{"formula": "orthorhombic GaTh6O4", "sg": "No. 63", "xc": "ML-r²SCAN", "plasma frequency [eV]": 2.9}